None of the values below was calculated or measured; each is a machine-learned estimate of what the named method would yield. Some random noise has been added.

At the estimated r²SCAN level, the relaxed work of separation (cost per unit area of detaching the film, with the impurity on the more favourable face) for an interface holding 3.6e14 atoms/cm² of O between Li(110) and Nb-terminated NbB$_2$(0001) (remark: not checked against measurements) is 2.2 J m⁻².
Our estimated HSE06 estimate of the binding energy Eb (positive if bound) for neutral pair from neutral constituents for a zinc–indium defect pair (Zn(i)–In(C)) in C (Fd-3m, no. 227) is 4.8 eV.
Q: What is the estimated HSE06 Eb (neutral defects, positive means attraction) for O on Si's site next to interstitial Cl in diamond cubic Si (Fd-3m)? A: 2.9 eV.
System: the V(110)/NaF(001) stack with an amount of O equivalent to 0.80 ML between the layers (remark: not checked against measurements); functional: estimated r²SCAN; film-substrate work of separation (including relaxation, with the impurity remaining on the surface where it is more stable): 0.11 J m⁻².
We report the estimated HSE06 E_bind (energy released on pairing) for neutral pair from neutral constituents for a Sc–Li defect pair (Sc_Si–Li_Si) in zinc-blende SiGe (ordered arrangement of the alloy atoms) as 2.11 eV.
Here the segregation energy per atom (most stable interface position minus a position inside the semiconductor) for the Se-on-Ge substitution placed at the Nb$_2$AlC-on-Ge(110) interface (remark: an idealized interface) is given by estimated r²SCAN as -2.5 eV.
For a layer of Al$_3$Sc(111) on a substrate of C54-type TiSi$_2$(111) with an amount of Cr equivalent to 0.20 ML sandwiched between them (remark: this method has passed no lab check, and failed one on pairs that react), we find the estimated r2SCAN+rVV10 work of separation after relaxation to be 2.6 J m⁻².
At the estimated r²SCAN level, the dopant segregation energy (positive if the dopant prefers the semiconductor interior to every interface site) for Cr at an interstitial site at the interface of NbRh$_3$ on SiGe(100) (remark: an idealized interface) is -1.94 eV.
For C occupying one Ge site at the Ge(100) face beneath a layer of Ca (remark: an idealized interface), we find the estimated r²SCAN segregation energy to be -1.1 eV.
The predicted binding energy (positive if they attract) (between neutral defects) for Cl on Se's site next to Te on Se's site in 2H-WSe2 (P63/mmc), using estimated HSE06, is 0.57 eV.
The relaxed adhesion energy (work per area to split the interface, minimized over which surface keeps the impurity) for the Ni(001)/LiF(110) boundary decorated with N at an areal density of 13.4 nm^-2 (remark: not checked against measurements), according to estimated r²SCAN, is 0.05 J m⁻².
Within the estimated r²SCAN approximation, the segregation energy (negative when the best interface site is more stable than a site inside the semiconductor) for an extra O atom between lattice sites at the interface between NiSi$_2$ (fluorite type) and Si(110) (remark: an idealized interface) takes the value about -0.32 eV.
For the binding energy (positive if they attract) (between neutral defects) of interstitial H next to interstitial Ti in HfSiO4 (I41/amd), estimated HSE06 yields about 0.89 eV.
The interface segregation energy (lowest-energy interface site minus semiconductor bulk site) that estimated r²SCAN assigns to a single Cl interstitial where Hf$_5$Si$_3$ (Mn5Si3 type) meets Ge(111) (remark: an idealized interface) is -3.7 eV.
